Estimated by a model fitted to DFT

compound & method & remark & W_sep [J/m^2] \\
\hline
Hf3Al3C5(0001) grown on strontium chloride (111) & ML-estimated r2SCAN+rVV10 & this method failed a lab check: work of separation & 0.7 \\
silicon diselenide (010) grown on indium arsenide (100) & ML-estimated r2SCAN+rVV10 & - & 0.4 \\
CuAu(101)/lanthanum gallate (010) & ML-estimated r2SCAN+rVV10 & this method failed a lab check: a work of adhesion's change between two substrates & 1.6 \\
dinickel boride (110) grown on copper germanium telluride (010) & ML-estimated r2SCAN+rVV10 & - & 2.1 \\
Ga4GeO8(20-1) grown on osmium diphosphide (010) & ML-estimated r2SCAN+rVV10 & - & 1.1 \\
zirconium(0001)/indium tantalate (010) & ML-estimated r2SCAN+rVV10 & this method failed a lab check: a work of adhesion's change between two substrates & 3.2 \\
chromium(110) grown on LiPd(10-10) & ML-estimated r2SCAN+rVV10 & - & 3.7 \\
nickel carbide (10-14) grown on phosphorus(010) & ML-estimated r2SCAN+rVV10 & this method failed a lab check: work of separation & 3.1 \\
IrGe4(10-10) grown on diniobium carbide (201) & ML-estimated r2SCAN+rVV10 & - & 3.6 \\
Fd-3m ZrMo2(100) on I-42m Cu2CdGeTe4(001) & ML-estimated r2SCAN+rVV10 & this method failed a lab check: work of separation & 3 \\
P63/mmc Ta4AlC3(0001) on Pm-3m ScPt(110) & ML-estimated r2SCAN+rVV10 & - & 3.7 \\
RbPrSe2(10-14) grown on neodymium aluminate (10-14) & ML-estimated r2SCAN+rVV10 & - & 0.8 \\
sodium(110) grown on IrGe4(0001) & ML-estimated r2SCAN+rVV10 & - & 1.4 \\
P63/mmc Mg(0001) on C2/m Pt3Si(10-1) & ML-estimated r2SCAN+rVV10 & - & 3 \\
scandium dodecaboride (100) grown on HfMo2(110) & ML-estimated r2SCAN+rVV10 & - & 5.4 \\
phosphorus(010) grown on cadmium telluride (100) & ML-estimated r2SCAN+rVV10 & - & 0.3 \\